Q: What does ML-DFT (r2SCAN) give for InSiGaO6 (space group P-31c)?
A: The shear modulus is 101 GPa.

Q: What does ML-DFT (r2SCAN) give for Fe$_{11}$Co$_{13}$NiPd (100) (space group P4$_2$nm)?
A: The surface energy per unit area is 2.52 J/m^2.